Learned estimates of DFT results for materials that may not exist (not first-principles results):

At the ML-r2SCAN with HSE06 band edges level, Nb/diamond(100) (remark: this method failed a lab check) shows a Schottky barrier height for electrons of 3.9 eV. According to ML-r2SCAN with HSE06 band edges, MnB/Si(100) (remark: this method failed a lab check) has a Schottky barrier height for electrons of 0.5 eV. At the ML-r2SCAN with HSE06 band edges level, HfGa2/diamond(111) (remark: this method failed a lab check) shows a Schottky barrier height for electrons of 4.0 eV. According to ML-r2SCAN with HSE06 band edges, ErAu2/Si(111), with segregated Er (remark: this method failed a lab check; 4f levels left out) has a Schottky barrier height for electrons of 0.4 eV. At the ML-r2SCAN with HSE06 band edges level, Ta/GaN(10-10) (remark: this method failed a lab check) shows a Schottky barrier height for electrons of 0.6 eV. At the ML-r2SCAN with HSE06 band edges level, LaNi3 on AlGaN2(0001) (remark: this method failed a lab check) shows a Schottky barrier height for electrons of 1.1 eV. According to ML-r2SCAN with HSE06 band edges, NbZn3 on 3C-SiC(001) (remark: this method failed a lab check) has a Schottky barrier height for electrons of 0.5 eV. According to ML-r2SCAN with HSE06 band edges, Ti5Si3/ZnO(0001) (remark: this method failed a lab check) has a Schottky barrier height for electrons of -0.8 eV. At the ML-r2SCAN with HSE06 band edges level, CuSe2/H-terminated diamond(111) (remark: this method failed a lab check) shows a Schottky barrier height for electrons of 4.8 eV. At the ML-r2SCAN with HSE06 band edges level, Pt2Ga3 on GaN(000-1) (remark: this method failed a lab check) shows a Schottky barrier height for electrons of 1.2 eV. At the ML-r2SCAN with HSE06 band edges level, TiCu2Al/BAs(001) (remark: this method failed a lab check) shows a Schottky barrier height for electrons of 1.1 eV. According to ML-r2SCAN with HSE06 band edges, Ti3Ir/AlGaN2(000-1) (remark: this method failed a lab check) has a Schottky barrier height for electrons of 1.5 eV. According to ML-r2SCAN with HSE06 band edges, HfC on Si(001) (remark: this method failed a lab check) has a Schottky barrier height for electrons of 0.3 eV. At the ML-r2SCAN with HSE06 band edges level, HfPd3/4H-SiC(000-1) (remark: this method failed a lab check) shows a Schottky barrier height for electrons of 1.2 eV. According to ML-r2SCAN with HSE06 band edges, WGe2 on α-Ga2O3(0001) (remark: this method failed a lab check) has a Schottky barrier height for electrons of 1.5 eV. At the ML-r2SCAN with HSE06 band edges level, YRh2/GaN(0001) (remark: this method failed a lab check) shows a Schottky barrier height for electrons of 1.3 eV. At the ML-r2SCAN with HSE06 band edges level, AuCu/N-terminated diamond(111) (remark: this method failed a lab check) shows a Schottky barrier height for electrons of 0.7 eV. According to ML-r2SCAN with HSE06 band edges, TaCr2/InAs(100) (remark: this method failed a lab check) has a Schottky barrier height for electrons of -0.3 eV. According to ML-r2SCAN with HSE06 band edges, Hf3Rh5 on BP(001) (remark: this method failed a lab check) has a Schottky barrier height for electrons of 1.2 eV. At the ML-r2SCAN with HSE06 band edges level, Sc2Pt/GaN(0001) (remark: this method failed a lab check) shows a Schottky barrier height for electrons of 0.7 eV. At the ML-r2SCAN with HSE06 band edges level, TaS2/SiGe(100) (remark: this method failed a lab check) shows a Schottky barrier height for electrons of 0.5 eV. At the ML-r2SCAN with HSE06 band edges level, TiAl3 on 4H-SiC(000-1) (remark: this method failed a lab check) shows a Schottky barrier height for electrons of 2.2 eV. At the ML-r2SCAN with HSE06 band edges level, FeB4/3C-SiC(100) (remark: this method failed a lab check) shows a Schottky barrier height for electrons of 0.5 eV. At the ML-r2SCAN with HSE06 band edges level, Hf2Si on Ge(110) (remark: this method failed a lab check) shows a Schottky barrier height for electrons of 0.5 eV. According to ML-r2SCAN with HSE06 band edges, CoAl on SiGe(110) (remark: this method failed a lab check) has a Schottky barrier height for electrons of 0.6 eV. According to ML-r2SCAN with HSE06 band edges, BaSi6/Si(100), with segregated N (remark: this method failed a lab check) has a Schottky barrier height for electrons of 0.6 eV. According to ML-r2SCAN with HSE06 band edges, RuB2/InP(110) (remark: this method failed a lab check) has a Schottky barrier height for electrons of 0.2 eV. According to ML-r2SCAN with HSE06 band edges, MgEr/In2AsP(110) (remark: this method failed a lab check; 4f levels left out) has a Schottky barrier height for electrons of -0.2 eV. According to ML-r2SCAN with HSE06 band edges, AuIn2/AlSb(110) (remark: this method failed a lab check) has a Schottky barrier height for electrons of 1.1 eV. At the ML-r2SCAN with HSE06 band edges level, ScGa2/α-Ga2O3(0001) (remark: this method failed a lab check) shows a Schottky barrier height for electrons of 0.1 eV. At the ML-r2SCAN with HSE06 band edges level, RhSn on InGaP2(110) (remark: this method failed a lab check) shows a Schottky barrier height for electrons of 0.9 eV. According to ML-r2SCAN with HSE06 band edges, ScNi2Ga/CdZnTe2(110) (remark: this method failed a lab check) has a Schottky barrier height for electrons of 0.2 eV.